Properties predicted by machine learning for known or invented materials:

Task: estimate the ML-r²SCAN result for BeHfN2 (space group Pnma, orthorhombic) (300 K).
Answer: lattice thermal conductivity without isotope scattering 14 W/m·K

Q: What does ML-r²SCAN give for MnZn6GeTe8 (space group Fmm2) (at 300 K)?
A: The lattice thermal conductivity without isotope scattering is 7 W/m·K.

Task: estimate the ML-r2SCAN+rVV10 result for KOH·H2O (space group C2/m) (at 300 K).
Answer: lattice thermal conductivity without isotope scattering 2.0 W/m·K

Task: estimate the ML-r²SCAN result for Li10PH3Au3NO12 (space group R3, rhombohedral) (300 K).
Answer: lattice thermal conductivity without isotope scattering 1.8 W/m·K

Task: estimate the ML-r²SCAN result for Na6Sc3Pt2Rh3O16 (space group R-3m, rhombohedral).
Answer: mean κ_lat at 300 K with no phonon–isotope scattering (r2SCAN phonon BTE) 10 W/m·K

Task: estimate the ML-r²SCAN result for HgCa3Br8 (space group Pm-3m, cubic) (300 K).
Answer: lattice thermal conductivity without isotope scattering 0.7 W/m·K

Task: estimate the ML-r²SCAN result for RbAgNpS3 (space group Cmcm, orthorhombic) (300 K).
Answer: lattice thermal conductivity without isotope scattering 2.1 W/m·K

Q: What does ML-r2SCAN+rVV10 give for CdAl2SiAs4 (space group P-42m, tetragonal)?
A: The mean κ_lat at 300 K with no phonon–isotope scattering (r2SCAN phonon BTE) is 17 W/m·K.

Task: estimate the ML-r²SCAN result for Ba4In2Te2Se5 (space group P4/mbm, tetragonal).
Answer: mean κ_lat at 300 K with no phonon–isotope scattering (r2SCAN phonon BTE) 1.0 W/m·K

Q: What does ML-r²SCAN give for WSiP3 (space group R3m) (at 300 K)?
A: The lattice thermal conductivity without isotope scattering is 65 W/m·K.

Q: What does ML-r2SCAN+rVV10 give for BaSrMg2Sb2O (space group I4mm) (at 300 K)?
A: The lattice thermal conductivity without isotope scattering is 4 W/m·K.

Q: What does ML-r2SCAN+rVV10 give for CuAlTeSe (space group Cc)?
A: The mean κ_lat at 300 K with no phonon–isotope scattering (r2SCAN phonon BTE) is 7 W/m·K.

Q: What does ML-r²SCAN give for Ba3Si6O12As2 (space group P-3, trigonal) (300 K)?
A: The lattice thermal conductivity without isotope scattering is 2.3 W/m·K.

Q: What does ML-r2SCAN+rVV10 give for Li2MgHfS4 (space group C2/m) (temperature: 300)?
A: The mean κ_lat at 300 K with no phonon–isotope scattering (r2SCAN phonon BTE) is 3.1 W/m·K.

Q: What does ML-r2SCAN+rVV10 give for AgIn3Sb2S2 (space group P-4m2)?
A: The mean κ_lat at 300 K with no phonon–isotope scattering (r2SCAN phonon BTE) is 1.4 W/m·K.

Q: What does ML-r²SCAN give for Cu2MgSiTe2Se2 (space group C2, monoclinic) (temperature: 300)?
A: The mean κ_lat at 300 K with no phonon–isotope scattering (r2SCAN phonon BTE) is 5 W/m·K.

Task: estimate the ML-r2SCAN+U result for CoRuF6 (space group P1, triclinic) (300 K).
Answer: lattice thermal conductivity without isotope scattering 5 W/m·K

Q: What does ML-r2SCAN+rVV10 give for BaGa2SiSe6 (space group P2) (temperature: 300)?
A: The mean κ_lat at 300 K with no phonon–isotope scattering (r2SCAN phonon BTE) is 0.9 W/m·K.

Q: What does ML-r²SCAN give for GdCuO2 (space group P6_3/mmc, hexagonal) (300 K)?
A: The lattice thermal conductivity without isotope scattering is 17 W/m·K.

Task: estimate the ML-r2SCAN+rVV10 result for Ba4ZrSe6 (space group R-3c, rhombohedral) (300 K).
Answer: lattice thermal conductivity without isotope scattering 1.2 W/m·K

Task: estimate the ML-r²SCAN result for KLuHg6O8 (space group Pmn2_1, orthorhombic).
Answer: mean κ_lat at 300 K with no phonon–isotope scattering (r2SCAN phonon BTE) 1.2 W/m·K

Task: estimate the ML-r²SCAN result for MnH2C6O4S (space group C2/c, monoclinic) (300 K).
Answer: lattice thermal conductivity without isotope scattering 1.7 W/m·K

Task: estimate the ML-r²SCAN result for BaMgSn3Ir2S5 (space group Cmcm, orthorhombic).
Answer: mean κ_lat at 300 K with no phonon–isotope scattering (r2SCAN phonon BTE) 1.9 W/m·K

Task: estimate the ML-r²SCAN result for LaY7Ga2C3O21 (space group P4/n, tetragonal) (300 K).
Answer: lattice thermal conductivity without isotope scattering 2.9 W/m·K